# Machine-learning estimates for possibly hypothetical materials (not calculations)

When migration of the Ba vacancy in tetragonal Sn2CoBa2O7 (space group P-421m) (ion charge: 2, path: the easiest) is calculated with ML-r²SCAN+U on a learned potential's paths, the migration barrier is 1.22 eV.
We ran ML-r²SCAN+rVV10 on a learned potential's paths on Ta migration by the interstitial mechanism in LiTaSe3 (space group I213) (charge: 2, path: the easiest) and found that its migration barrier is 1.22 eV.
When S migration by the vacancy mechanism in K6O2S (space group C2/m) (charge: 2, path: the easiest) is calculated with ML-HSE06 on a learned potential's paths, the migration barrier is 1.20 eV.
We ran ML-r²SCAN on a learned potential's paths on Ba diffusing interstitially in orthorhombic Nb2Ba2TeO10 (space group Pbca) (ion charge: 2, path: the easiest) and found that its migration barrier is 1.25 eV.
We ran ML-HSE06 on a learned potential's paths on S diffusing interstitially in tetragonal ordered Cd0.5Zn0.5S (space group P-4m2) (path: the easiest) and found that its migration barrier is 0.55 eV.
When migration of the Se vacancy in cubic HgSrSe2 (space group Fm-3m) (ion charge: -2, path: the easiest) is calculated with ML-HSE06 on a learned potential's paths, the migration barrier is 0.54 eV.
We ran ML-HSE06 on a learned potential's paths on Cl migration by the vacancy mechanism in Tb5O4(SO3)2Cl3 (space group C2/m) (charge: -1, path: the easiest) and found that its migration barrier is 0.80 eV.
When migration of the O vacancy in cubic TaCaO3 (space group Pm-3m) (path: the easiest) is calculated with ML-r²SCAN on a learned potential's paths, the migration barrier is 1.60 eV.
We ran ML-r²SCAN+rVV10 on a learned potential's paths on Ag migration by the vacancy mechanism in AgGa3As2Te2 (space group P-4m2) (charge: 1, path: the easiest) and found that its migration barrier is 0.54 eV.
When Pt migration by the interstitial mechanism in Pt (space group Fm-3m) (path: the easiest) is calculated with ML-r²SCAN on a learned potential's paths, the migration barrier is 0.68 eV.
When migration of the Nb vacancy in orthorhombic NbSr2O4 (space group Cmce) (path: the easiest) is calculated with ML-r²SCAN on a learned potential's paths, the migration barrier is 2.31 eV.
We ran ML-r²SCAN on a learned potential's paths on migration of the Ag vacancy in monoclinic ZnAg2GeS4 (space group Pc) (ion charge: 1, path: the easiest) and found that its migration barrier is 0.58 eV.